Calculated results with some random noise added

[approximate HSE06] HfO2 in Pca21, O atom at an interstitial site beside Zr substituting for Hf: thermodynamic charge transition level (0/-2) from the valence band = 2.2 eV